Crystal	Theory	Remark	Electron barrier from the first layer into the second [eV]
NaTaO3/Sr0.5Pb0.5Hf0.25Ti0.75O3 on La0.5Bi0.5AlO3(001)	an ML model of a dielectric-dependent hybrid + SOC	this method failed a lab check	-0.42
NaTaO3/YIn0.75Al0.25O3 grown on LSAT(001)	an ML model of a dielectric-dependent hybrid + SOC	this method failed a lab check	1.42
YScO3/NaSbO3 grown on GdScO3(001)	an ML model of a dielectric-dependent hybrid + SOC	this method failed a lab check	-4.04
AgNbO3/PbHfO3 on AgNbO3(001)	an ML model of a dielectric-dependent hybrid + SOC	this method failed a lab check	0.99
β-Ga1.5In0.5O3/β-Ga1.25Al0.75O3 grown on β-Al1.25Ga0.75O3(001)	an ML model of a dielectric-dependent hybrid + SOC	this method failed a lab check	1.19
β-AlGaO3/β-Ga2O3 grown on β-Al1.5In0.5O3(001)	an ML model of a dielectric-dependent hybrid + SOC	this method failed a lab check	-0.92
β-Al0.25In0.5Ga1.25O3/β-Ga0.5Al1.5O3 grown on β-Al0.25Ga1.75O3(010)	an ML model of a dielectric-dependent hybrid + SOC	this method failed a lab check	1.84
CaHfO3/NaSbO3 grown on SrZrO3(001)	an ML model of a dielectric-dependent hybrid + SOC	this method failed a lab check	-4.04